# Predictions of a model fitted to DFT for materials that may not exist

formula & space group & case & functional & phonon frequency below which 50% of the heat is carried [1/cm] \\
\hline
Mn3BeCdCu6Sn3S14 & P-1, #2 & calculated at 300 K & ML-r2SCAN meta-GGA & 30.2 \\
Mg4PoC6N12 & I-43m, #217 & calculated at 300 K & ML-r2SCAN meta-GGA & 44.1 \\
Rb2Zr3OF12 & R-3m, #166 & calculated at 300 K & ML-r2SCAN meta-GGA & 48.6 \\
As2MgS4 & Fd-3m, #227 & calculated at 300 K & ML-r2SCAN meta-GGA & 42.2 \\
BaSrAg2S2F2 & P4mm, #99 & calculated at 300 K & ML-r2SCAN meta-GGA & 57.1 \\
CsAsWO6 & P-31c & at 300 K & ML-r2SCAN meta-GGA & 62.0 \\
Ba3SeO2 & Immm, #71 & calculated at 300 K & ML-r2SCAN+rVV10 & 45.3 \\
BiInO3 & Pnma & at 300 K & ML-r2SCAN meta-GGA & 46.7 \\
BaSrV2O7 & Pnma & at 300 K & ML-r2SCAN meta-GGA & 64.7 \\
BeHgAs4Se3S5 & P3m1, #156 & calculated at 300 K & ML-r2SCAN meta-GGA & 34.6 \\
aluminum chromium gallium oxide (AlCrGaO6) & P42nm, #102 & calculated at 300 K & ML-r2SCAN meta-GGA & 102 \\
BiScTeO6 & P-31c & at 300 K & ML-r2SCAN+U & 61.5 \\
cobalt hafnium tin fluoride (Co2HfSnF6) & R3, #146 & calculated at 300 K & ML-r2SCAN+U & 34.5 \\
Sr4Am2Sb2S3O21 & P-31m, #162 & calculated at 300 K & ML-r2SCAN meta-GGA & 51.2 \\
Ba2Cu(BO3)2 & C2/m, #12 & calculated at 300 K & ML-r2SCAN meta-GGA & 54.7 \\
barium strontium oxide (BaSr3O4) & Cmmm, #65 & calculated at 300 K & ML-r2SCAN+rVV10 & 50.0 \\
Ba3SeTe2 & P-3m1, #164 & calculated at 300 K & ML-r2SCAN+rVV10 & 51.9 \\
NiMnIn2O6 & P21/c & at 300 K & ML-r2SCAN+U & 57.1 \\
zirconium chromium oxide (ZrCr2O8) & C2/m, #12 & calculated at 300 K & ML-r2SCAN+rVV10 & 57.4 \\
platinum tin oxide (PtSnO4) & Pmn21, #31 & calculated at 300 K & ML-r2SCAN meta-GGA & 90 \\
Ba3Al2Ga3Cu3P8 & Pma2, #28 & calculated at 300 K & ML-r2SCAN+rVV10 & 40.5 \\
mercury yttrium oxide (HgY4O7) & Pmn21, #31 & calculated at 300 K & ML-r2SCAN meta-GGA & 67.1 \\
ZnY2SiO6 & C2/c, #15 & calculated at 300 K & ML-r2SCAN meta-GGA & 61.0 \\
RhSeCl & C2/m, #12 & calculated at 300 K & ML-r2SCAN+rVV10 & 62.7 \\